Estimated by a model fitted to DFT

tetragonal Pd4Se(110)/cubic ErNiSb(110) interface by surrogate r²SCAN+rVV10 (remark: this method failed a lab check: work of separation) → work of separation (WoS) 3.1 J/m^2
C2/m CoGe(110) on Fm-3m MgSe(100) by surrogate r²SCAN+rVV10 (remark: this method failed a lab check: work of separation) → work of separation (WoS) 1 J/m^2
P21/m Zn3Mo2O9(001) on R3m InSe(0001) by surrogate r²SCAN+rVV10 → work of separation (WoS) 0.3 J/m^2
hexagonal Ru(0001)/rutile RuO2(110) interface by surrogate r²SCAN+rVV10 → work of separation (WoS) 2.6 J/m^2